Crystal	Space group	System	Method	Average electron effective mass [m_e]
KCu<sub>2</sub>InF<sub>8</sub>	No. 97	-	ML-DFT-r2SCAN	16.8
Bi<sub>6</sub>GeSe<sub>10</sub>	No. 166	-	ML-r²SCAN+rVV10	0.209
La<sub>25</sub>FeO<sub>39</sub>	No. 146	-	ML-r²SCAN+U	28
tetragonal GaTm2O4Cl	P4/mmm	-	ML-DFT-r2SCAN	0.43
BiAu<sub>2</sub>F<sub>12</sub>	No. 8	-	ML-r²SCAN+rVV10	5.9
PdInF<sub>5</sub>	No. 4	-	ML-DFT-r2SCAN	8.7
CsSnICl<sub>2</sub>	No. 123	-	ML-r²SCAN+rVV10	0.195
ordered RaGa<sub>2</sub>GeSe<sub>1.5</sub>S<sub>4.5</sub>	No. 4	carriers: electrons	ML-HSE06 with spin-orbit coupling where it matters, over all directions	0.50